Estimates, from a fitted model

Table. ML-estimated band gap [electron volts].
In2Cd3S6, 2.49
Ca2NbNiO6, 2.37
CaScO(PO4), 5.98
ZnTlLaS3, 2.57
Y0.995Eu0.005AsO4, 5.89
ordered GaSn0.5Si0.5S3, 2.45
Yb2GdBrO4 [P4/mmm], 3.25
Ge0.03Te0.2Pb0.8Se0.97, 0.43
Zn0.99Sn0.01S, 3.62
Hg0.85Cd0.15Te, 0.14
K2In2GeSe6, 2.30
TiTa0.85Nb0.15N3, 1.33
BeIF [P4/nmm], 6.11
Bi0.06La2.94LuSe6, 1.24
ordered GdCl0.75I0.25O, 5.21
Ti0.8Cu0.2O2, 1.91